Machine-learning estimates, not calculations

{"formula": "wurtzite beryllium oxide", "case": "diffusion of interstitial niobium, q=+1", "xc": "estimated r2SCAN", "migration barrier [eV]": 1.85}
{"formula": "wurtzite gallium nitride", "case": "nitrogen-vacancy-assisted migration of nitrogen-site tellurium, q=0", "xc": "surrogate r2SCAN", "migration barrier [eV]": 4.49}
{"formula": "zinc-blende indium phosphide", "case": "diffusion of interstitial molybdenum, q=0", "xc": "surrogate r2SCAN", "migration barrier [eV]": 1.12}
{"formula": "α-quartz germanium dioxide", "case": "diffusion of interstitial phosphorus, q=+3", "xc": "ML-estimated r2SCAN", "migration barrier [eV]": 1.31}
{"formula": "SnO", "sg": "P4/nmm", "case": "H migration by the interstitial mechanism, tetragonal, charge -1", "xc": "estimated r2SCAN", "migration barrier [eV]": 0.48}
{"formula": "zinc-blende ZnSe", "case": "selenium-vacancy-assisted migration of selenium-site bromine, q=-1", "xc": "ML-r2SCAN", "migration barrier [eV]": 2.4}
{"formula": "AlN", "sg": "P63mc", "case": "Ar migration by the interstitial mechanism, wurtzite, charge 0", "xc": "ML-predicted r2SCAN", "migration barrier [eV]": 1.08}
{"formula": "zinc-blende ZnTe", "case": "diffusion of interstitial germanium, q=+4", "xc": "ML-estimated HSE06", "migration barrier [eV]": 1.43}
{"formula": "3C-silicon carbide", "case": "diffusion of interstitial phosphorus, q=0", "xc": "surrogate HSE06", "migration barrier [eV]": 1.51}
{"formula": "zinc-blende cadmium telluride", "case": "tellurium-vacancy-assisted migration of tellurium-site oxygen, q=0", "xc": "surrogate r2SCAN", "migration barrier [eV]": 1.69}
{"formula": "SiGe", "sg": "F-43m", "case": "Ni migration by the interstitial mechanism, ordered zinc-blende, charge 0", "xc": "ML-estimated r2SCAN", "migration barrier [eV]": 0.48}
{"formula": "bixbyite indium oxide", "case": "diffusion of interstitial platinum, q=0", "xc": "estimated r2SCAN", "migration barrier [eV]": 1.38}